Within ML-RPBE, the tetragonal Rh3Nb2Mg (1 1 0) surface (P-4) is found to have an adsorption energy of atomic hydrogen at the GGA-RPBE level of -0.65 eV.
amorphous Ge0.46As0.12Se0.07S0.35 was studied in an ML model of a learned potential, where its mass density (ρ) equals 3.93 g/cm³.
tetragonal Ti15Nb10Ge2Pt3 (P4/mmm) was studied in ML-r2SCAN meta-GGA, where its ωp equals 3.21 eV.
Within ML-r2SCAN meta-GGA, rhombohedral Ru4Mo2Co9V7 (R3m) is found to have an estimated VBM–CBM gap of 0.00 eV.
amorphous Bi0.52Al0.48O1.5 was studied in ML-r2SCAN+rVV10 (remark: a learned potential made the glass), where its mass density (ρ) equals 6.56 g/cm³.
Within ML-r2SCAN meta-GGA, trigonal ThKRbF6 (P-3) is found to have a mh* of 17.9 m_0.
Within ML-r2SCAN meta-GGA, a pair of Si_Na and Na_Si antisite defects in orthorhombic NaZnSiO4H (P212121) (charge: 0) is found to have a formation energy of a close antisite pair of 5.79 eV.
Within ML-r2SCAN+U and HSE06, monoclinic WCoPb2O6 (C2/m) is found to have an optical permittivity ε_opt of 6.06.